A fitted model's guesses for possibly hypothetical materials:

[ML-r2SCAN] MnIr3 (R-3m): imaginary part of the interband dielectric function at 2 eV = 35
[ML-r2SCAN] Si₃Cu (Pm3̄m): imaginary part of the interband dielectric function at 2 eV = 18
[ML-r2SCAN] Mn2NiAl3 (P4/mmm): imaginary part of the interband dielectric function at 2 eV = 17
[ML-r2SCAN] ordered Co₂Al₀.₅Ga₂.₅ (P1): imaginary part of the interband dielectric function at 2 eV = 19